Estimated by a model fitted to DFT

At the ML-hybrid DFT (HSE06) level, a pair made of a Bi-for-C substitution and a vanadium-for-C substitution in 3C-carborundum (space group F-43m, No. 216) shows an Eb (neutral pair from neutral constituents, > 0 is attractive) of 0.59 eV. At the estimated HSE06 level, the 1NN complex of O substituting for Hf with substitutional Al on the Hf site in monoclinic HfO2 (space group P21/c) (remark: shallow levels aren't counted) shows a ε(+1/0) measured down from the conduction band edge of 4.44 eV. According to estimated HSE06, the Sc_Ga-Y_Ga pair in wurtzite GaN (space group P63mc) has a complex binding energy for total charge 0 of 0 eV. According to estimated HSE06, the Ti-on-Hf substitution with the Ga_Zr substitutional defect as its nearest neighbour in Hf0.5Zr0.5O2 in hafnia's polar orthorhombic form, with Hf and Zr in alternate (001) planes (remark: shallow levels aren't counted) has a E(-1/-2) − E_VBM of 3.93 eV.